According to ML-r2SCAN+rVV10 with HSE06 band edges, P-3m1 CaI2(0001) on Pm-3m SrMnO3(100) has a valence offset (film less substrate) of -0.07 eV.